* α-spodumene (LiAlSi2O6), Mg_Li, in the growth that favours it most: ML-r²SCAN with HSE06 band edges (remark: further charges may be stable) ΔE_f(q = +1) with the Fermi energy at the VBM -4.01 eV
* α-hafnium molybdate, Nb_Hf, in the growth that favours it most: ML-r²SCAN+rVV10 with HSE06 band edges (remark: further charges may be stable) ΔE_f(q = +1) with the Fermi energy at the VBM -1.87 eV
* hexagonal magnesium selenide (P6_3/mmc), Al_Mg, in the growth that favours it most: ML-r²SCAN+rVV10 with HSE06 band edges (remark: further charges may be stable) ΔE_f(q = +1) with the Fermi energy at the VBM -1.15 eV
* Tl2SrSe2 (R-3m), N on Se's site, in the growth that favours it most: ML-r²SCAN with HSE06 band edges (remark: further charges may be stable) ΔE_f(q = +1) with the Fermi energy at the VBM 4.00 eV
* orthorhombic La2CuGaSe5 (Cmc2_1), Zr_La, in the growth that favours it most: ML-r²SCAN+rVV10 with HSE06 band edges (remark: further charges may be stable) ΔE_f(q = +1) with the Fermi energy at the VBM 0.62 eV
* orthorhombic BaLaAuTeSe2 (Cmcm), F_Te, in the growth that favours it most: ML-r²SCAN+rVV10 with HSE06 band edges (remark: further charges may be stable) ΔE_f(q = +1) with the Fermi energy at the VBM 1.24 eV
* BaGe2Sb2 (P42mc), Sb vacancy, in the growth that favours it most: ML-r²SCAN+rVV10 with HSE06 band edges (remark: further charges may be stable) ΔE_f(q = +1) with the Fermi energy at the VBM 1.54 eV
* monoclinic RhSnS (P2_1/c), Cl_S, in the growth that favours it most: ML-r²SCAN with HSE06 band edges (remark: further charges may be stable) ΔE_f(q = +1) with the Fermi energy at the VBM 0.85 eV